Surrogate-model predictions

ML-predicted HSE06 predicts that substitutional Si on the Zn site in the first coordination shell of the Ge_Zn substitutional defect in crystalline InGaZnO4, with Ga and Zn ordered in rows has a Fermi-level-dependent binding energy at the conduction band's bottom of -0.92 eV.
surrogate HSE06 gives Sb on Si's site next to interstitial Be in diamond cubic Si (Fd-3m) a binding energy of the +1 complex of 0.37 eV.
estimated HSE06 gives an extra N atom between lattice sites immediately neighbouring one H atom in an interstitial position in α-Al2O3 a fixed-charge binding energy (q = +1) of 0.68 eV.
ML-estimated HSE06 gives a nearest-neighbor pair of interstitial copper and a V_O vacancy in monoclinic ZrO2 (P21/c) a binding energy (positive if they attract) (v_O(0) + Cu_i(-1) → v_O–Cu_i(-1)) of 1.34 eV.
estimated HSE06 predicts that La on Hf's site next to a vacancy of Si in zircon-type HfSiO4 has a binding energy with pair and constituents neutral of 1.48 eV.
ML-estimated HSE06 gives a complex of a single Mg atom replacing Hf and the O interstitial at nearest-neighbour separation in Hf0.5Zr0.5O2 in hafnia's polar orthorhombic form, with Hf and Zr in alternate (001) planes a binding energy for Mg_Hf(-2) + O_i(-2) → Mg_Hf–O_i(-4) of -0.12 eV.
surrogate HSE06 gives Cd at a site normally held by Ga as a nearest neighbour of the S-on-O substitution in β-Ga2O3 a binding energy for all-neutral constituents of 0.88 eV.
ML-predicted HSE06 predicts that a Cu interstitial paired with a H atom at an interstitial site in germanium has an energy gain upon Cu_i(+1) + H_i(-1) → Cu_i–H_i(0) of 1 eV.
estimated HSE06 gives Sn on the Ti sublattice and substitutional S on the O site side by side in rutile (TiO2) an association energy for S_O(+6) + Sn_Ti(0) → S_O–Sn_Ti(+6) of -0.03 eV.
surrogate HSE06 gives Cu on In's site next to Zn on In's site in bixbyite In2O3 a complex binding energy for total charge -1 of 0.44 eV.
estimated HSE06 gives a nearest-neighbor pair of a Cu interstitial and a Cl atom at an interstitial site in cubic Sc2O3 a binding energy of the neutral pair of 2.04 eV.
ML-predicted HSE06 gives a vacancy of S next to interstitial Be in 2H-WS2 a binding energy (positive if they attract) (between neutral defects) of 2.18 eV.
surrogate HSE06 predicts that a Be atom occupying a Sn site paired with F on the O site in alpha-SnO (P4/nmm) has a neutral binding energy of 0.59 eV.
ML-predicted HSE06 predicts that a nearest-neighbor pair of substitutional palladium on the silicon sublattice and a P_Si substitution in 4H-SiC has a binding energy (positive if they attract) (Fermi level at the conduction band's bottom) of 0.92 eV.
ML-predicted HSE06 gives C at a site normally held by La and one Sr atom in place of a host La atom on neighbouring sites in rhombohedral perovskite LaAlO3 a fixed-charge binding energy for C_La(-3) + Sr_La(-1) → C_La–Sr_La(-4) of -0.1 eV.
surrogate HSE06 predicts that one Y atom in place of a host Zn atom adjacent to one Ag atom in place of a host Zn atom in wurtzite ZnO has a binding energy when E_F lies at the conduction band's bottom of 0.55 eV.